Surrogate-model predictions

Task: estimate the ML-predicted r²SCAN+rVV10 result for hexagonal C (0001) on top of hexagonal BaAg5 (0001).
Answer: W_sep 0.7 J m-2

Task: estimate the ML-predicted r²SCAN+rVV10 result for hexagonal NiSb (0001) on top of hexagonal Pt2Si3 (0001).
Answer: W_sep 3.9 J m-2

Q: What does ML-predicted r²SCAN+rVV10 give for Cmcm Hf3AlN(001) on P-4m2 AlGaAs2(001) [zincblende (100)] (remark: this method failed a lab check: work of separation)?
A: The W_sep is 2.3 J m-2.

Task: estimate the ML-predicted r²SCAN+rVV10 result for La(111) on W2C(111) (ζ-Fe2N structure) (remark: this method has passed no lab check, and failed one on pairs that react).
Answer: W_sep 3 J m-2

Q: What does ML-predicted r²SCAN+rVV10 give for FeB-type ZrGe (001) on top of TaN (10-10) [P-6m2]?
A: The W_sep is 1.7 J m-2.

Q: What does ML-predicted r²SCAN+rVV10 give for cubic ZnS (111)A on top of cubic PbSe (111)?
A: The W_sep is 0.4 J m-2.

Q: What does ML-predicted r²SCAN+rVV10 give for Pm-3m SrHg(111) on Pm-3m TiIr3(111)?
A: The W_sep is 2.6 J m-2.

Task: estimate the ML-predicted r²SCAN+rVV10 result for Ga(010) on BN(110) (zinc blende structure) (remark: this method failed its lab check).
Answer: W_sep 0.8 J m-2

Task: estimate the ML-predicted r²SCAN+rVV10 result for δ-NbN (100) on top of tetragonal Ba2OTe (001) (remark: this method failed a lab check: work of separation).
Answer: W_sep 0.7 J m-2

Task: estimate the ML-predicted r²SCAN+rVV10 result for cubic Pd13Te3 (100) on top of orthorhombic InBr (010) (remark: this method failed a lab check: work of separation).
Answer: W_sep 1.4 J m-2

Task: estimate the ML-predicted r²SCAN+rVV10 result for hexagonal Mn5Ge3 (10-10) on top of tetragonal BaS3 (001) (remark: this method failed a lab check: work of separation).
Answer: W_sep 1.5 J m-2

Q: What does ML-predicted r²SCAN+rVV10 give for hexagonal VB2 (10-12) on top of trigonal CaZn2As2 (0001) (remark: this method failed a lab check: work of separation)?
A: The W_sep is 2.1 J m-2.

Q: What does ML-predicted r²SCAN+rVV10 give for Fm-3m CaF2(111) on P-3m1 Ba5Nb4O15(0001)?
A: The W_sep is 0.4 J m-2.

Task: estimate the ML-predicted r²SCAN+rVV10 result for zinc-blende ZnTe (110) on top of γ-Sr2GeSe4 (010).
Answer: W_sep 0.6 J m-2

Task: estimate the ML-predicted r²SCAN+rVV10 result for tetragonal Cu2CdSiTe4 (110) on top of rhombohedral AlF3 (11-20).
Answer: W_sep 0.2 J m-2

Q: What does ML-predicted r²SCAN+rVV10 give for Fm-3m Co2MnAl(100) on Pbam Bi2Al4O9(001) (remark: this method failed a lab check: work of separation)?
A: The W_sep is 1.5 J m-2.